formula  symmetry  system  theory  remark  result
Pnma YScO3(110) on Pnna GeAsSe(001)  -  -  ML-r²SCAN+rVV10 with HSE06 band edges  -  valence band lineup (YScO3 measured from GeAsSe) -0.3 eV
Ba5Sb3  P63/mcm  B on the Sb site  ML-r²SCAN with HSE06 band edges  further charges may be stable  (0/−) level relative to the valence band maximum 0.5 eV
a-Ge0.6Nb0.26Ti0.14O2.13  -  -  ML-r²SCAN+rVV10  a learned potential made the glass  density (d) 3.8 g/cm3
BiGeMg5  P-1  -  ML-DFT (r2SCAN)  -  elastic shear modulus 17 GPa
a-Mg0.92Al0.08O1.04  -  -  ML-DFT (r2SCAN)  a learned potential made the glass  formation energy per atom -2.7 eV per atom
CdEr  Pm-3m  -  ML-DFT (r2SCAN)  -  electron-phonon resistivity at 300 K 22 micro-ohm cm
Ga2MgP4Si  R-3m  -  ML-r²SCAN+rVV10  -  predicted E_gap 0.1 eV
BaFe7Li21O30Si4  Cmcm  -  ML-r²SCAN+rVV10  -  K0 98 GPa
CuK6O8Ti2  P-1  -  ML-DFT (r2SCAN)  without LO-TO splitting  highest-frequency Γ mode without LO–TO splitting 793 1/cm
NaRbSe  Cmcm  -  ML-r²SCAN+rVV10  -  K0 21 GPa
Pt2TaZn  P4/mmm  -  ML-DFT (r2SCAN)  -  K0 230 GPa
Ga2Ge2O7  P-1  -  ML-DFT (r2SCAN)  -  average electron effective mass 0.3 m₀